* cubic Al(100)/hexagonal MoP(0001) interface: ML-r²SCAN+rVV10 (remark: this method failed a lab check) W_sep 4.47 J m⁻²
* Mg2NbPN4 (Pmn21): ML-HSE06 estimated Eg 1.85 eV
* 1L-arsenene supported on Cu(100): ML-r²SCAN+rVV10 unrelaxed work of separation W_sep 1.23 J m⁻²
* YRhIn5 (P4/mmm): ML-r2SCAN ωp 4.99 eV